Surrogate-model predictions

strontium zirconium platinum germanide (Sr2ZrPt3Ge4) (space group #115) by ML-r2SCAN meta-GGA => −Re(ε)/Im(ε) at a wavelength of 633 nm 0.12
intermetallic Mg2Zr2Cu (space group #139) by ML-r2SCAN meta-GGA => −Re(ε)/Im(ε) at a wavelength of 633 nm 0.31
Hf10Ti2Zn3Ir6Rh3 (space group Pmm2) by ML-r2SCAN meta-GGA => −Re(ε)/Im(ε) at a wavelength of 633 nm 0.00
intermetallic SnTiNiCu (space group #216) by ML-r2SCAN meta-GGA => −Re(ε)/Im(ε) at a wavelength of 633 nm 0.02
intermetallic Mg2Zn3Cu15Pd20 (space group #18) by ML-r2SCAN meta-GGA => −Re(ε)/Im(ε) at a wavelength of 633 nm 0.48
intermetallic ZnCa4 (space group #68) by ML-r2SCAN meta-GGA => −Re(ε)/Im(ε) at a wavelength of 633 nm 1.95
calcium nickel copper arsenide (Ca2Ni3CuAs4) (space group #115) by ML-r2SCAN meta-GGA => −Re(ε)/Im(ε) at a wavelength of 633 nm 0.63
intermetallic Co3Zn (space group #187) by ML-r2SCAN meta-GGA => −Re(ε)/Im(ε) at a wavelength of 633 nm 0.48
intermetallic La5Ni4 (space group #12) by ML-r2SCAN meta-GGA => −Re(ε)/Im(ε) at a wavelength of 633 nm 0.20
intermetallic Ca2Pd3PtGa4 (space group #115) by ML-r2SCAN meta-GGA => −Re(ε)/Im(ε) at a wavelength of 633 nm 1.16
intermetallic La2Os5Ga3 (space group #115) by ML-r2SCAN meta-GGA => −Re(ε)/Im(ε) at a wavelength of 633 nm 0.13
intermetallic Ni3Cd2Sn (space group #191) by ML-r2SCAN meta-GGA => −Re(ε)/Im(ε) at a wavelength of 633 nm 0.47
CaZn5Sn7 (space group Imm2) by ML-r2SCAN meta-GGA => −Re(ε)/Im(ε) at a wavelength of 633 nm 1.00
VIn (space group Pm-3m) by ML-r2SCAN meta-GGA => −Re(ε)/Im(ε) at a wavelength of 633 nm 0.03
Re4W7C11N (space group #65) by ML-r2SCAN meta-GGA => −Re(ε)/Im(ε) at a wavelength of 633 nm 0.01
intermetallic LiMg5FeAg7 (space group #8) by ML-r2SCAN meta-GGA => −Re(ε)/Im(ε) at a wavelength of 633 nm 1.17
tantalum nickel silicide (Ta49Ni11Si12) (space group #89) by ML-r2SCAN meta-GGA => −Re(ε)/Im(ε) at a wavelength of 633 nm 0.01
intermetallic Ba2Pt4SnPd3 (space group #115) by ML-r²SCAN+rVV10 => −Re(ε)/Im(ε) at a wavelength of 633 nm 0.14
Zr45ZnFePd14Rh7 (space group #123) by ML-r2SCAN meta-GGA => −Re(ε)/Im(ε) at a wavelength of 633 nm 0.17
CuN4In3 (space group #139) by ML-r2SCAN meta-GGA => −Re(ε)/Im(ε) at a wavelength of 633 nm 0.00
Li9Ca6TiCoCu21 (space group P4/mmm) by ML-r2SCAN meta-GGA => −Re(ε)/Im(ε) at a wavelength of 633 nm 1.09
intermetallic Ca3Au8Zn3 (space group #12) by ML-r2SCAN meta-GGA => −Re(ε)/Im(ε) at a wavelength of 633 nm 0.84
intermetallic Ca8Pt2Cs3 (space group #65) by ML-r2SCAN meta-GGA => −Re(ε)/Im(ε) at a wavelength of 633 nm 0.99
intermetallic La2Ni2Rh (space group #71) by ML-r2SCAN meta-GGA => −Re(ε)/Im(ε) at a wavelength of 633 nm 0.02
intermetallic Au2La3Al (space group #194) by ML-r2SCAN meta-GGA => −Re(ε)/Im(ε) at a wavelength of 633 nm 0.38
intermetallic Y2FeZn3 (space group #166) by ML-r2SCAN meta-GGA => −Re(ε)/Im(ε) at a wavelength of 633 nm 0.38
TaVNi3Sb8Pt7 (space group P63mc) by ML-r2SCAN meta-GGA => −Re(ε)/Im(ε) at a wavelength of 633 nm 0.04
intermetallic Au12In3Ti (space group #123) by ML-r2SCAN meta-GGA => −Re(ε)/Im(ε) at a wavelength of 633 nm 0.70
erbium zinc germanide (Er6Zn23Ge) (space group #225) by ML-r2SCAN meta-GGA => −Re(ε)/Im(ε) at a wavelength of 633 nm 0.13
MgNi4Zn3 (space group P4/mmm) by ML-r2SCAN meta-GGA => −Re(ε)/Im(ε) at a wavelength of 633 nm 0.61
intermetallic Al3Zn21Pt4Rh20 (space group #99) by ML-r2SCAN meta-GGA => −Re(ε)/Im(ε) at a wavelength of 633 nm 0.16
intermetallic Zn4RuMo3 (space group #25) by ML-r2SCAN meta-GGA => −Re(ε)/Im(ε) at a wavelength of 633 nm 0.00